Output of a DFT surrogate

When Ni2ZrSn [I4/mmm, No. 139] is calculated with ML-DFT-r2SCAN, the cohesion energy calculated with SO coupling is 4.91 eV per atom.

We ran ML-r2SCAN+rVV10 on O11H16Ag4I4N4 [P2/c, No. 13] and found that its formation enthalpy with spin-orbit coupling is -0.59 eV per atom.